Rough figures, taken from calculations and perturbed at random.

What does approximate DFT-r2SCAN give for the (0/1−) charge transition level above the VBM of the Hf_Si–Hf_Si center in beta-trisilicon tetranitride? about 3.27 eV.
Using approximate DFT-r2SCAN, we find that the migration barrier Em in the [0 0 1] direction for Mo_i diffusion in orthorhombic disilicon dinitride oxide (charge state +2, unpaired electrons: 4) is about 0.77 eV.
[approximate DFT-r2SCAN] The single-vacancy formation energy for Ti migration by the vacancy mechanism in Au (Fm-3m, fcc, on Au's site, paired with a vacancy of Au) is about 0.35 eV.
The energy of the highest saddle point for an impurity jump that approximate DFT-r2SCAN assigns to the carbon–vacancy pair moving on the oxygen sublattice in tetragonal tin(II) oxide (charge state 0) is about 0.74 eV.
Modelling the Al_Si–Ni_i center in elemental silicon (remark: at or just beyond a band edge in HSE06) with approximate DFT-r2SCAN, one finds that the (1+/0) charge transition level above the VBM is -0.5 eV.
Within approximate DFT-HSE06, the association energy (neutral pair from neutral constituents, isolated defects minus complex) for the La_Sr–V_Sr center in antiferrodistortive strontium titanium trioxide (remark: sensitive to the host's soft mode; the perfect host can distort, which the reference lacks; the host may rearrange around v_Sr(0)) comes to 2.50 eV.
In this work, the three-dimensional diffusion barrier (upper limit) for the yttrium–vacancy pair moving on the scandium sublattice in bixbyite scandium sesquioxide (charge state -3) at the approximate DFT-r2SCAN level is about 2.53 eV.
The approximate r2SCAN (Ansatz, on a learned potential's structure, mesh ang: 32) result for the mean segregation energy ΔE_seg per point defect of a Σ = 7 (123) iridium grain boundary with one chlorine solute atom on its most confined substitutional site is -2.1 eV.
Approximate DFT-HSE06 | interfacial O_i in Si0.5Ge0.5/Si(111) (1.95×10¹⁴ per cm²) (remark: the alloy is an ordered stand-in) | E(solute at interface) − E(solute in bulk Si0.5Ge0.5) | 0.1 eV
